Rough figures, taken from calculations and perturbed at random

[approximate HSE06] ferroelectric orthorhombic HfO2, C–F defect pair (CO–FO): (+/−) defect level above the top of the valence band = 2.61 eV